Surrogate-model predictions for materials that may not exist

intermetallic YAg11Pt (C2/m) by ML-r2SCAN → v_F,rms 7.4 ×10⁵ m/s